{"compound": "YI3", "space_group": "P-3c1", "system": "La on Y's site", "method": "an ML model of the study of a defect (r²SCAN, against HSE06's band edges)", "remark": "further charges may be stable", "defect's formation energy in mid-gap, under the growth that favours it [eV]": 0.33}
{"compound": "cubic CaRe6 (111)", "space_group": "No. 221", "method": "ML-DFT (r2SCAN)", "work function [eV]": 3.72}
{"compound": "CeNb2Ge2C", "space_group": "P4/mbm", "system": "(001) surface", "method": "ML-r²SCAN+rVV10", "work function [eV]": 2.60}
{"compound": "rhombohedral CoF6La", "space_group": "No. 148", "system": "at 300 K", "method": "ML-r²SCAN+U", "isotopically pure lattice thermal conductivity [W/(m K)]": 1.96}
{"compound": "amorphous Sc49N47B4 oxynitride with 34% N", "method": "ML-r²SCAN+rVV10", "remark": "a learned potential made the glass", "formation energy [eV/atom]": -2.20}
{"compound": "β-Al0.25In0.25Ga1.5O3/β-(Al0.625Ga0.375)2O3 heterojunction on β-AlScO3(−201)", "method": "an ML model of a dielectric-dependent hybrid + SOC", "remark": "this method failed a lab check", "hole barrier from the first layer into the second [eV]": 0.47}
{"compound": "PbZr0.25Sn0.75O3/Ca0.5Pb0.5ZrO3 heterojunction on SrTiO3(001)", "method": "an ML model of a dielectric-dependent hybrid + SOC", "remark": "this method failed a lab check", "hole barrier from the first layer into the second [eV]": -0.57}
{"compound": "monoclinic BNa3O3", "space_group": "No. 14", "system": "N at the O position", "method": "ML-r²SCAN with HSE06 band edges", "remark": "further charges may be stable", "transition level above valence band (0/-1) [eV]": 3.27}
{"compound": "β-Al0.75In0.5Ga0.75O3/β-Ga2O3 on β-Al0.75Ga1.25O3(−201)", "method": "an ML model of a dielectric-dependent hybrid + SOC", "remark": "this method failed a lab check", "electron barrier from the first layer into the second [eV]": -0.12}
{"compound": "trigonal Al3O14SbSi2Sr3", "space_group": "No. 150", "method": "ML-DFT (r2SCAN)", "estimated band gap [eV]": 4.87}
{"compound": "rhombohedral Cs3La3PuS8", "space_group": "No. 166", "method": "ML-r²SCAN+rVV10", "mean electron effective mass [electron masses]": 9.7}
{"compound": "tetragonal AgAlHg2Te4", "space_group": "No. 121", "system": "Be at the Al position", "method": "ML-hybrid DFT (HSE06)", "remark": "further charges may be stable", "transition level above valence band (0/-1) [eV]": 0.03}